Approximate values from a learned model (not first-principles results).

With ML-DFT-r2SCAN, we obtain for Cr and W on each other's sites in WCrAs2 (space group P63/mmc) (charge: 0) an energy required to interchange two atoms on nearby lattice sites of 1.0 eV.
Calculations on Cd and Te on each other's sites in Cd4TeSe3 (space group P-43m) (charge: 0) with ML-r2SCAN+rVV10 yield an energy required to interchange two atoms on nearby lattice sites of 4.6 eV.
With ML-DFT-r2SCAN, we obtain for a single Ni ↔ K site swap in Ni₂K₂O₃ (space group C2/c, monoclinic) (charge: 0) an energy required to interchange two atoms on nearby lattice sites of 2.5 eV.
With ML-DFT-r2SCAN, we obtain for a single Ta ↔ Zn site swap in Zn₂Ta₃C (space group P4₁32, cubic) (charge: 0) an energy required to interchange two atoms on nearby lattice sites of 2.9 eV.
Calculations on a single Ga ↔ Nd site swap in NdGaO₃ (neodymium gallate) (space group R3̄c, rhombohedral) (charge: 0) with ML-DFT-r2SCAN yield an energy required to interchange two atoms on nearby lattice sites of 4.4 eV.
With ML-DFT-r2SCAN, we obtain for a single Mn ↔ Ir site swap in Ir₆Ru₅Mn (space group I4₁/amd, tetragonal) (charge: 0) an energy required to interchange two atoms on nearby lattice sites of 0.0 eV.
Calculations on a single Ge ↔ Sn site swap in SnGeS₂ (space group R3m, rhombohedral) (charge: 0) with ML-r2SCAN+rVV10 yield an energy required to interchange two atoms on nearby lattice sites of 0.1 eV.
Calculations on a single Na ↔ Zn site swap in ZnNa₂S₂ (space group Ibam, orthorhombic) (charge: 0) with ML-DFT-r2SCAN yield an energy required to interchange two atoms on nearby lattice sites of 1.6 eV.
With ML-DFT-r2SCAN, we obtain for a single Cu ↔ Mg site swap in Ga₂MgCu₂S₅ (space group Cm, monoclinic) (charge: 0) an energy required to interchange two atoms on nearby lattice sites of 0.0 eV.
With ML-DFT-r2SCAN, we obtain for a single Pt ↔ V site swap in PtVSi (space group Pnma, orthorhombic) (charge: 0) an energy required to interchange two atoms on nearby lattice sites of 2.0 eV.
With ML-DFT-r2SCAN, we obtain for a single Sn ↔ Pd site swap in SnPd₂Dy₂ (space group P4/mbm, tetragonal) (charge: 0) an energy required to interchange two atoms on nearby lattice sites of 1.5 eV.
Calculations on Sc and Ba on each other's sites in Ba2ScF7 (space group Pmmn) (charge: 0) with ML-DFT-r2SCAN yield an energy required to interchange two atoms on nearby lattice sites of 2.7 eV.
Calculations on a single Te ↔ Sn site swap in SnTe₂ (tin ditelluride) (space group P3̄m1, trigonal) (charge: 0) with ML-r2SCAN+rVV10 yield an energy required to interchange two atoms on nearby lattice sites of 1.4 eV.
Calculations on a single Ge ↔ N site swap in Ga₁₆Al₂₄Ge₁₅N₂₀ (space group R3̄m, rhombohedral) (charge: 0) with ML-DFT-r2SCAN yield an energy required to interchange two atoms on nearby lattice sites of 3.0 eV.
With ML-DFT-r2SCAN, we obtain for Ag and Au on each other's sites in CuAgAu4S8 (space group I4/m) (charge: 0) an energy required to interchange two atoms on nearby lattice sites of 0.2 eV.
Calculations on Ga and Zn on each other's sites in Zn2GaSbN4 (space group Pc) (charge: 0) with ML-r2SCAN+rVV10 yield an energy required to interchange two atoms on nearby lattice sites of 0.1 eV.
Calculations on a single Ca ↔ Si site swap in CaSiO₃ (calcium metasilicate) (space group P1̄, triclinic) (charge: 0) with ML-DFT-r2SCAN yield an energy required to interchange two atoms on nearby lattice sites of 4.8 eV.
With ML-r2SCAN+rVV10, we obtain for a single Sc ↔ S site swap in Sc₂S₃ (scandium(III) sulfide) (space group Pnma, orthorhombic) (charge: 0) an energy required to interchange two atoms on nearby lattice sites of 7.1 eV.
Calculations on a single Te ↔ Zn site swap in Zn₄Te₃S (space group P4̄3m, cubic) (charge: 0) with ML-r2SCAN+rVV10 yield an energy required to interchange two atoms on nearby lattice sites of 4.9 eV.
Calculations on a single W ↔ V site swap in WVMnO₇ (space group C2/m, monoclinic) (charge: 0) with ML-r2SCAN+U yield an energy required to interchange two atoms on nearby lattice sites of 0.7 eV.
Calculations on a single Si ↔ Ag site swap in SnAg₃Ge₃SiP₆ (space group Cm, monoclinic) (charge: 0) with ML-DFT-r2SCAN yield an energy required to interchange two atoms on nearby lattice sites of 1.4 eV.
Calculations on a single Hf ↔ Ca site swap in HfCa₃O₅ (space group P1̄, triclinic) (charge: 0) with ML-DFT-r2SCAN yield an energy required to interchange two atoms on nearby lattice sites of 0.9 eV.
With ML-DFT-r2SCAN, we obtain for a single Mn ↔ Si site swap in MnSiC₂ (space group Pna2₁, orthorhombic) (charge: 0) an energy required to interchange two atoms on nearby lattice sites of 1.8 eV.
With ML-DFT-r2SCAN, we obtain for a single Cu ↔ Ge site swap in Cu₂Ge (space group P6̄2m, hexagonal) (charge: 0) an energy required to interchange two atoms on nearby lattice sites of 0.5 eV.
With ML-DFT-r2SCAN, we obtain for a single B ↔ Si site swap in Ca₃B₂Si₃O₁₂ (space group Ia3̄d, cubic) (charge: 0) an energy required to interchange two atoms on nearby lattice sites of 2.1 eV.
Calculations on a single Na ↔ Li site swap in Li₂NaC₁₂ (space group P6/mmm, hexagonal) (charge: 0) with ML-DFT-r2SCAN yield an energy required to interchange two atoms on nearby lattice sites of 0.7 eV.
Calculations on a single Cd ↔ Mg site swap in Cd₃MgO₄ (space group Pmn2₁, orthorhombic) (charge: 0) with ML-DFT-r2SCAN yield an energy required to interchange two atoms on nearby lattice sites of 0.1 eV.
Calculations on a single V ↔ Nb site swap in VNb₃Ti₃Ra₃O₁₉ (space group C2/c, monoclinic) (charge: 0) with ML-DFT-r2SCAN yield an energy required to interchange two atoms on nearby lattice sites of 0.8 eV.
With ML-DFT-r2SCAN, we obtain for a single Fe ↔ Ge site swap in Fe₈Ti₃Ge (space group R3m, rhombohedral) (charge: 0) an energy required to interchange two atoms on nearby lattice sites of 0.1 eV.
With ML-DFT-r2SCAN, we obtain for a single Sc ↔ Mg site swap in MgSc₂Se₄ (magnesium scandium selenide) (space group Pnma, orthorhombic) (charge: 0) an energy required to interchange two atoms on nearby lattice sites of 1.0 eV.
With ML-r2SCAN+U, we obtain for a single Mn ↔ Si site swap in MnSiO₃ (manganese metasilicate) (space group C2/c, monoclinic) (charge: 0) an energy required to interchange two atoms on nearby lattice sites of 2.3 eV.
Calculations on As and Ni on each other's sites in Ca2MgNi17Sb2As2 (space group P1) (charge: 0) with ML-DFT-r2SCAN yield an energy required to interchange two atoms on nearby lattice sites of 1.4 eV.